Rough figures, taken from calculations and perturbed at random.

In approximate r2SCAN, the highest transition-state energy among solute hops associated with Au-vacancy-assisted migration of Au-site Ru in fcc gold (Fm-3m, cubic) is about 0.64 eV.
In the case of the Si0.75Ge0.25/Si(110) heterojunction with N on an interfacial Ge or Si site (1.19×10¹⁴/cm²) (remark: another sort of site lies lower; the alloy is an ordered stand-in), the change in the band discontinuities (Si0.75Ge0.25 minus silicon) from approximate HSE06 is about 0.00 eV.
In the case of the La_{Hf}–Si_{Hf} pair in hafnon (hafnium orthosilicate), the charge-state transition level (2−/1−) referenced to the VBM from approximate HSE06 is about 5.9 eV.
The approximate HSE06 number for the metastable charge-state transition level (1+/2+) referenced to the VBM of the F_{O}–F_{O} pair in bixbyite scandium(III) oxide is about 4.69 eV.
With exchange and correlation described by approximate r2SCAN+rVV10 with HSE06 band edges, the Schottky barrier to the valence band for Bi2Te3(0001) covered by Mo(111) (remark: this method failed a lab check: a barrier's change between two metals on one substrate) is about 0.78 eV.
The charge-state transition level (1−/0) under the CBM that approximate HSE06 assigns to the C_{B}–v_{B} pair in h-boron nitride is about 3.0 eV.
The approximate r2SCAN+rVV10 with HSE06 band edges functional places the E_c(AlF3) - E_c(Sr4As2O) for an AlF3(01-12)/Sr4As2O(001) heterostructure at about 0.04 eV.
For the binding energy E_b (neutral pair from neutral constituents, > 0 is attractive) for the C_{N}–Li_{Al} pair in wurtzite aluminium nitride (P63mc, hexagonal) (remark: C_N–Li_Al can rearrange into a lower defect), the approximate HSE06 value is 1.23 eV.
